Calculated results with some random noise added

crystal & space group & system & method & remark & result \\
\hline
2H-MoS2 & P63/mmc & F at a S site paired with a vacant S site & approximate HSE06 & - & defect-pair binding energy for F_S(0) + v_S(0) → F_S–v_S(0) 0.25 eV \\
TaN & - & Pt_Ta with a neighbouring V_Ta, WC-type & approximate r2SCAN & - & migration energy (within the (0 0 1) plane) 3.42 eV \\
zinc-blende GaAs & - & Si replacing an As atom beside substitutional S on the As sublattice & approximate HSE06 & - & energy lowering upon pairing, S_As(+1) + Si_As(-1) → S_As–Si_As(0) 0.29 eV \\
monoclinic ZrO2 & - & Ta replacing a Zr atom beside a Cl_O substitution & approximate HSE06 & - & transition level above valence band (+4/+2) 0.5 eV \\
hafnon, HfSiO4 & - & B at a Si site paired with a H atom at an interstitial site & approximate HSE06 & - & binding energy (positive if they attract) (Fermi level at the valence band's top) -0.06 eV \\
SiC & F-43m & Co on interstitial sites in the +1 charge state, 3C, unpaired electrons: 2 & approximate r2SCAN & - & migration barrier (in all three dimensions) 2.08 eV \\
diamond cubic Si & Fd-3m & Sb-on-Si substitution next to a single Sb atom replacing Si & approximate HSE06 & - & binding energy (positive if they attract) (between neutral defects) 0.12 eV \\
Ru & P63/mmc & Ge hopping via vacancies, hcp, on Ru's site, paired with a vacancy of Ru & approximate r2SCAN & - & long-range migration barrier (in all three dimensions) 2.46 eV \\
bixbyite In2O3 & - & N replacing an O atom next to interstitial F & approximate HSE06 & N_O–F_i(0) can rearrange into a lower defect; the host may rearrange around N_O–F_i(0); N_O–F_i can rearrange into a lower defect & 0/-1 thermodynamic level below the CBM 0.9 eV \\
β-Si3N4 & - & Ti in place of one Si atom beside substitutional Si on the N sublattice & approximate HSE06 & some electrons of Si_N–Ti_Si(-4) may be the host's own; Si_N–Ti_Si(-4) may not be converged & complex binding energy for total charge -4 -0.14 eV \\
θ-Al2O3 & - & interstitial Br atoms in charge state -1 & approximate HSE06 & In r2SCAN a form with the displaced host atom further from the guest, or the host further rearranged, lies up to 0.5 eV below the lowest compact form & hopping barrier for long-range diffusion (along [0 1 0]) 1.28 eV \\
fluorite CaF2 & - & Na on Ca's site next to a vacancy of Ca & approximate HSE06 & Na_Ca–v_Ca(-3) may not be converged & binding energy for Na_Ca(-1) + v_Ca(-2) → Na_Ca–v_Ca(-3) -1.23 eV \\
cuprite Cu2O & - & Na_Cu-Zn_Cu complex & approximate HSE06 & - & stabilization energy of the pair in Na_Cu(0) + Zn_Cu(0) → Na_Cu–Zn_Cu(0) 0.02 eV \\
wurtzite GaN & P63mc & Cd on Ga's site next to Ge on Ga's site & approximate HSE06 & - & location of ε(+1/0) above the valence band edge 0.2 eV \\
Hf0.5Zr0.5O2 in hafnia's polar orthorhombic form, with Hf and Zr in alternate (001) planes & - & nitrogen atom occupying an oxygen site beside substitutional gallium on the hafnium sublattice & approximate HSE06 & - & ε(+2/+1) referenced to the valence band edge 1.53 eV \\
hexagonal La2O3 & - & complex of a H_i interstitial and an extra, interstitial O atom & approximate HSE06 & the host may rearrange around H_i–O_i(-3); H_i–O_i(-3) may not be converged & location of ε(-1/-3) above the valence band edge 3.55 eV \\
zircon, ZrSiO4 & - & vacant O site beside an O vacancy & approximate HSE06 & - & ε(+1/0) referenced to the valence band edge 3.79 eV \\
zinc-blende GaP & - & N substituting for P next to a V_Ga vacancy & approximate HSE06 & N_P–v_Ga can rearrange into a lower defect; v_Ga can rearrange into a lower defect & binding energy for E_F pinned at mid-gap 0.74 eV \\
cubic Y2O3 & Ia-3 & complex of an Al atom occupying an Y site and Ge substituting for Y & approximate HSE06 & the host may rearrange around Al_Y–Ge_Y(+3) & +3/+2 charge-state transition energy above the VBM 0.35 eV \\
SiGe, ordered as zinc blende (the real alloy is random) & - & first-neighbour pair formed by C occupying one Si site and B substituting for Ge & approximate HSE06 & B_Ge–C_Si(-1) can rearrange into a lower defect; C_Si(0) can rearrange into a lower defect & neutral binding energy -1.11 eV \\
wurtzite ZnO & - & N_O-Zn_i pair & approximate HSE06 & - & equilibrium binding energy at mid-gap 1.65 eV \\
α-quartz SiO2 & P3221 & C on O's site next to interstitial K & approximate HSE06 & - & +1/0 ionization level above the VBM 3.23 eV \\
InGaZnO4 & P2/m & interstitially diffusing Ti [+4], ordered crystalline & approximate HSE06 & In r2SCAN a form with the displaced host atom further from the guest, or the host further rearranged, lies up to 0.9 eV below the lowest compact form & migration energy (along [0 1 0]) 1.49 eV \\
CuAu-type InGaAs2 & - & single As vacancy immediately neighbouring a single Sn atom replacing In, an ordered alloy & approximate HSE06 & - & binding energy of the complex formed via Sn_In(+1) + v_As(+1) → Sn_In–v_As(+2) -0.25 eV \\